Output of a DFT surrogate for known or invented materials (not first-principles results):

ML-r²SCAN run on PdPtTiZr (I-4m2) finished: αs (opaque sample) = 41.5 %
ML-r²SCAN run on AgInZr (P-62m) finished: αs (opaque sample) = 45.7 %
ML-r²SCAN run on Ca2Ir4PtSi3 (I4mm) finished: αs (opaque sample) = 44.1 %
ML-r²SCAN run on B4ErMnRu2 (P-6m2) finished: αs (opaque sample) = 45.7 %
ML-r²SCAN run on Ag4Ba3Ca3Rh8Zn4 (Pm) finished: αs (opaque sample) = 43.3 %
ML-r²SCAN run on GaPt4Y (Cmmm) finished: αs (opaque sample) = 37.2 %
ML-r²SCAN run on Sc6TiPt5 (P2/m) finished: αs (opaque sample) = 40.0 %
ML-r²SCAN run on BaCuMgSn2 (I-4m2) finished: αs (opaque sample) = 50.9 %